# ML-estimated E_g of VAg3S4 (P-43m): 1.70 electron-volts
Eu0.41O4Sc0.59V (I41/amd) (RT): ML-estimated band gap = 3.02 eV
OK so Lu0.31Er0.69VO4 has an ML-estimated band gap energy of 3.35 eV.
ZrSb2Pd (#129) has an ML-estimated lattice constant a that is 5.026 ångströms.